| compound | space group | case | functional | remark | (0/+) thermodynamic transition level above the valence band edge [eV] |
|---|---|---|---|---|---|
| BaSiP2O8 | C2/m | point defect As(Si) | ML-r2SCAN with HSE06 band edges | further charges may be stable | 3.61 |
| ZnSe | F-43m | point defect Zn(i) | ML-HSE06 | further charges may be stable | 2.10 |
| V3BiSr2O11 | P-1 | point defect Pb(Bi) | ML-DD-RSH-CAM | further charges may be stable | 1.62 |
| Pt2CuS4 | P2/m | point defect H(S) | ML-r2SCAN with HSE06 band edges | further charges may be stable | 0.71 |
| cubic ZnO2 | - | point defect C(O) | ML-HSE06 | further charges may be stable | 1.15 |
| MgB36N36 | P-3m1 | point defect N(Mg) | ML-r2SCAN with HSE06 band edges | further charges may be stable | 0.79 |
| NbSeBr3 | P2/c | point defect S(Br) | ML-r2SCAN+rVV10 with HSE06 band edges | further charges may be stable | 0.14 |
| Bi2MnBa2 | Cmc21 | point defect V(Bi) | ML-DD-RSH-CAM | further charges may be stable | 1.02 |
| W3Te2Se4 | P-6m2 | point defect V(W) | ML-HSE06 | further charges may be stable | 0.43 |
| ordered Hg0.75Cd0.25S | I-42m | point defect Ru(Hg) | ML-HSE06 | further charges may be stable | 0.75 |
| Nb2Sr4O9 | P63/m | point defect La(Sr) | ML-HSE06 | further charges may be stable | 4.42 |
| Na2Se | Fm-3m | point defect Y(Na) | ML-r2SCAN+rVV10 with HSE06 band edges | further charges may be stable | 2.97 |